Surrogate-model predictions

[surrogate r2SCAN+rVV10] P42/mnm IrO2(110) grown on Fm-3m TiC(100): work of separation = 2.68 J/m²
[surrogate r2SCAN+rVV10] Mg(0001) on Li-ended LiAlO2(101) (γ-LiAlO2 structure) (remark: this method failed a lab check: a work of adhesion's change between two substrates): work of separation = 0.59 J/m²
[surrogate r2SCAN+rVV10] R-3m Y2C(0001) grown on C2/m TaTe2(20-1): work of separation = 2.41 J/m²
[surrogate r2SCAN+rVV10] C2/m Gd3BiO3(20-1) grown on R3m InSe(0001): work of separation = 0.78 J/m²
[surrogate r2SCAN+rVV10] Pm-3n Nb3Sn(100) on P-43m Cu3NbS4(110) (remark: this method failed a lab check: work of separation): work of separation = 2.21 J/m²
[surrogate r2SCAN+rVV10] P4mm PbTiO3(210) on Pm-3m BaSnO3(110): work of separation = 2.05 J/m²
[surrogate r2SCAN+rVV10] P-4m2 AlInAs2(001) [zincblende (100)] grown on P-1 Nb2Se9(010): work of separation = 0.58 J/m²
[surrogate r2SCAN+rVV10] Pnnm OsSb2(110) grown on R-3m Ba2PCl(10-14): work of separation = 0.94 J/m²
[surrogate r2SCAN+rVV10] P4/mmm PdHg(101) grown on P63/mmc BaAgP(10-10) (remark: this method failed a lab check: work of separation): work of separation = 1.05 J/m²
[surrogate r2SCAN+rVV10] P63/mmc Tc(0001) grown on Fd-3m Si(110) (remark: this method failed a lab check: work of separation): work of separation = 3.85 J/m²
[surrogate r2SCAN+rVV10] P63/mmc AlTi4N3(0001) grown on I4/mcm Zr2Si(101): work of separation = 3.6 J/m²
[surrogate r2SCAN+rVV10] C2/m Hf2Te(001) grown on C2/m AlNbO4(20-1) (remark: this method failed a lab check: work of separation): work of separation = 1.14 J/m²